At the ML-r2SCAN+rVV10 level, amorphous Si64Na21Sr15 oxide (remark: a learned potential made the glass) shows an elastic modulus (E) of 56 GPa.

According to ML-r2SCAN+rVV10, melt-quenched amorphous tantalum zinc oxide (Zn/(Ta+Zn) = 0.31) (remark: a learned potential made the glass) has an elastic modulus (E) of 93 GPa.

According to ML-r2SCAN, a-Zn-Ga (34 at.% Ga, balance Zn) (remark: a learned potential made the glass; the modulus is about 15% above a fully relaxed glass's) has an elastic modulus (E) of 61 GPa.

At the ML-r2SCAN level, amorphous Zr72Hf21Si7 (remark: a learned potential made the glass; the modulus is about 15% above a fully relaxed glass's) shows an elastic modulus (E) of 78 GPa.

At the ML-r2SCAN+rVV10 level, melt-quenched amorphous Ta-Si-Ag-S (27 at.% Si, 22 at.% Ag and 15 at.% S, balance Ta) (remark: a learned potential made the glass) shows an elastic modulus (E) of 108 GPa.

At the ML-r2SCAN+rVV10 level, melt-quenched amorphous Al-Lu-Y-O (cation ratio Al:Lu:Y = 65:19:16) (remark: a learned potential made the glass) shows an elastic modulus (E) of 129 GPa.

According to ML-r2SCAN+rVV10, melt-quenched amorphous indium tantalum oxide (Ta/(In+Ta) = 0.47) (remark: a learned potential made the glass) has an elastic modulus (E) of 101 GPa.

At the ML-r2SCAN+rVV10 level, amorphous Ir38Al34Ge28 oxide (remark: a learned potential made the glass) shows an elastic modulus (E) of 92 GPa.